ML estimates for real and hypothetical materials (not first-principles results)

ML-r2SCAN meta-GGA predicts that a neutral O vacancy in Na2HfO3 (R-3) (O-rich) has a formation energy E_f of 7.01 eV.
ML-B3LYP predicts that Sn12Si11TeO48 (#1) has a predicted energy band gap of 2.99 eV.
ML-r2SCAN meta-GGA predicts that TiTaMnRh (P4mm) has a shear modulus of elasticity of 81 GPa.
ML-r2SCAN meta-GGA gives the (100) surface of La2MnAgAs2O2 (P-4m2) a workfunction of 3.60 eV.
ML-r2SCAN+rVV10 predicts that amorphous Si92Al8 oxynitride with 80% N (remark: a learned potential made the glass) has a formation energy of -1.41 eV per atom.
ML-r2SCAN meta-GGA predicts that the interchange of one As atom and one Ni atom in Ni2CaAs2 (#139) (charge: 0) has a ΔE for site exchange of a nearby atom pair of 2.41 eV.
ML-r2SCAN meta-GGA predicts that Zr4CN3 (Pm-3m) has a plasma frequency ωp of 7.19 eV.
ML-r2SCAN meta-GGA predicts that a neutral Ba-site vacancy (V_Ba) in Fe2BaAs2 (#139) (in the barium-rich limit) has a formation energy E_f of 3.31 eV.
ML-r2SCAN+U predicts that NbFeBr6 (#2) has a predicted energy band gap of 0.66 eV.
ML-r2SCAN+rVV10 with HSE06 band edges gives the VTe2/ML Sb2Te3 contact (remark: this method failed a lab check) a Schottky barrier height for electrons of 0.31 eV.
ML-HSE06 hybrid DFT gives a ZnSe2(101) slab (#58) (from the bulk band edges) an IP of 5.47 eV.
ML-r2SCAN meta-GGA gives a Hf5RaO11(011) slab (#14) a γ_surf of 1.11 J/m2.
ML-r2SCAN meta-GGA gives the (101) surface of PtCu5Al6 (Immm) a workfunction of 4.46 eV.
ML-r2SCAN+rVV10 predicts that TiAl(101) on Al2SiO5(101) (remark: this method failed a lab check) has an interface separation energy of 1.22 J/m2.
ML-r2SCAN+rVV10 predicts that SbSCl9 (#12) has a hole mass of 5.1 m_0.
ML-r2SCAN+rVV10 predicts that cubic TbHg(110) deposited on tetragonal Ba2CaWO6(101) (remark: this method failed a lab check) has a work of separation per unit area of 1.46 J/m2.
ML-r2SCAN meta-GGA predicts that Nd6WO12 (Pbam) has an electronic contribution to the dielectric constant from r2SCAN of 4.33.
ML-r2SCAN+rVV10 predicts that cubic Ag(111) deposited on monoclinic TaAs2(20-1) (remark: this method failed a lab check) has a work of separation per unit area of 1.79 J/m2.
ML-r2SCAN meta-GGA gives Ti5Rh4Al (P4/mmm) a predicted energy band gap of 0.00 eV.
ML-r2SCAN meta-GGA predicts that SrLaGaSbPt4 (P21/m) has an incompressibility of 101 GPa.
ML-r2SCAN meta-GGA gives a PbGa2CdSe2S2(10-11) slab (#166) an IP of 5.13 eV.
ML-DD-RSH-CAM gives a Na-on-Zn antisite (Na_Zn) in GaZnNaSeS2 (#2) (remark: further charges may be stable) a (0/-1) thermodynamic transition level above the valence band edge of 1.03 eV.
ML-HSE06 hybrid DFT gives a Mg substitutional on Cd (Mg_Cd) in ordered Cd0.5Zn0.5S (#33) (remark: further charges may be stable) a (+1/0) thermodynamic transition level above the valence band edge of 0.01 eV.
ML-r2SCAN with HSE06 band edges gives an As substitutional on P (As_P) in NaP (#19) (Δμ at the growth limit of lowest defect ΔHf) (remark: further charges may be stable) a defect formation energy E^f for a mid-gap Fermi level of 0.09 eV.
ML-r2SCAN+rVV10 predicts that the Ta2Se/ML ZrS2 contact has a work per unit area to rigidly separate the interface of 0.43 J/m2.
an ML model of a learned potential predicts that amorphous S30Y29Al29Ti12 oxide has a mass density (ρ) of 3.66 g cm⁻³.
ML-r2SCAN with HSE06 band edges predicts that Pd5B2 on β-Ga2O3(001) (remark: this method failed a lab check) has a Schottky barrier height for electrons of 0.63 eV.
ML-r2SCAN meta-GGA predicts that ordered Mg0.25Cd0.75O (#215) has an enthalpy of formation of -1.58 eV per atom.
ML-r2SCAN meta-GGA gives W5Si3 on top of Si(111), with segregated Ge an interfacial energy of 1.36 J/m2.
ML-r2SCAN+rVV10 gives amorphous Si62N20C18 at 2.364 g/cm³ (remark: a learned potential made the glass) a formation energy of -0.09 eV per atom.
ML-r2SCAN+rVV10 predicts that Pb(111) on Pt-terminated PtCoO2(0001) (remark: this method failed a lab check) has an interface separation energy of 3.52 J/m2.
ML-r2SCAN meta-GGA predicts that amorphous W59Al23Nb18 (remark: a learned potential made the glass) has a mass density (ρ) of 13.39 g cm⁻³.